However they are worded, all statements below give machine-learned estimates of the named method's results, not calculations or measurements. Some random noise has been added.

If you need the pair dissociation energy (energy needed to split the neutral pair into isolated neutral defects) for the Sb-on-Se substitution immediately neighbouring the Cl_i defect in WSe2 (P63/mmc), estimated HSE06 gives about 0.7 eV.
As for an extra Nb atom between lattice sites adjacent to Ni at an interstitial site in Si (Fd-3m), the binding energy (energy released when two neutral defects form a neutral pair) with estimated HSE06 comes out at about 0.8 eV.
Property: pair binding energy (energy of the isolated neutral defects minus that of the neutral pair); system: the first-neighbour pair formed by the F-on-S substitution and Fe at an interstitial site in bulk 2H-MoS2; estimated HSE06 value: about 0.29 eV.
Estimated HSE06 pairwise binding energy for the Si_O substitutional defect directly beside a single Na interstitial in polar orthorhombic HfO2 (remark: all defects neutral): 2.3 eV.
The estimated r2SCAN result for the interface segregation energy of the N_Ge substitutional defect at the junction of Ag and Ge(111) (remark: an idealized interface) is -1.2 eV.
Estimated HSE06 | WS2 (P63/mmc) containing the Cl interstitial and N occupying one S site as nearest neighbours (remark: all defects neutral) | defect-defect binding energy | 2.24 eV
Entry for C at a site normally held by Ga next to one Li atom in an interstitial position in zinc-blende GaP: estimated HSE06 defect binding energy (pair and separate parts all uncharged, positive means bound) = 0.2 eV.
The estimated r2SCAN prediction for the bulk-to-interface transfer energy (dopant energy at the best interface site minus that in the semiconductor) of the H_i defect at the interface of Ti5Si3 on Ge(110) (remark: an idealized interface) is about -1.8 eV.
The estimated r2SCAN result for the segregation energy (final minus initial energy as the dopant leaves the semiconductor interior for the best interface site) of an interface between V and Ge(110) containing the Ag interstitial (remark: an idealized interface) is about -2.0 eV.
We consider the Sb_Si substitutional defect and the Zr_i defect side by side in SiGe, for which the estimated HSE06 pair stabilization energy (energy saved by combining two neutral defects into a neutral complex) is about 0.2 eV.
The relaxed interfacial work of separation obtained with estimated r2SCAN+rVV10 for Zr(0001) in contact with Sc2O3(110) (bixbyite structure) across an interface containing 12.5 atoms of S per square nanometre (remark: this method failed a lab check: a work of adhesion's change between two substrates) is 0.78 J/m².
